Properties predicted by machine learning for real and hypothetical materials

* Cd0.0625Mg0.9375Te/Hg0.4375Cd0.5625Te on CdTe(001): ML-HSE06+SOC (remark: this method failed a lab check) valence band offset ΔEv (positive if lower in Hg0.4375Cd0.5625Te) -0.8 eV
* AlAs/GaAs0.125P0.875 on Al0.5625Ga0.4375As(001): ML-HSE06+SOC (remark: this method failed a lab check) valence band offset ΔEv (positive if lower in GaAs0.125P0.875) -0.4 eV
* Al0.625Ga0.375As0.1875Sb0.8125–AlAs0.1875Sb0.8125 heterointerface grown on GaSb(001): ML-HSE06+SOC (remark: this method failed a lab check) valence band offset ΔEv (positive if lower in AlAs0.1875Sb0.8125) 0.2 eV
* Si0.59375Ge0.40625–Si0.4375Ge0.5625 heterointerface grown on GaAs(110): ML-HSE06+SOC (remark: this method failed a lab check) valence band offset ΔEv (positive if lower in Si0.4375Ge0.5625) -0.1 eV
* Si0.1875Ge0.8125–Si0.5Ge0.4375Sn0.0625 heterointerface grown on Si0.75Ge0.25(001): ML-HSE06+SOC (remark: this method failed a lab check) valence band offset ΔEv (positive if lower in Si0.5Ge0.4375Sn0.0625) 0.2 eV
* In0.1875Ga0.8125As/In0.375Al0.625As on GaAs0.125Sb0.875(001): ML-HSE06+SOC (remark: this method failed a lab check) valence band offset ΔEv (positive if lower in In0.375Al0.625As) 0.4 eV
* AlAs0.75Sb0.25–AlAs0.75P0.25 heterointerface grown on InP(001): ML-HSE06+SOC (remark: this method failed a lab check) valence band offset ΔEv (positive if lower in AlAs0.75P0.25) 0.3 eV
* In0.125Ga0.875N–AlN heterointerface grown on Al0.5Ga0.5N(0001): ML-HSE06+SOC (remark: this method failed a lab check) valence band offset ΔEv (positive if lower in AlN) 0.9 eV